Estimated by a model fitted to DFT

| compound | symmetry | system | theory | migration barrier [eV] |
|---|---|---|---|---|
| α-quartz SiO₂ | - | interstitial Al (Alᵢ) diffusion, q = 0 | estimated DFT (r2SCAN) | 1.12 |
| BN | F-43m | La migration by the interstitial mechanism, zinc-blende, charge +3 | surrogate DFT (r2SCAN) | 2.92 |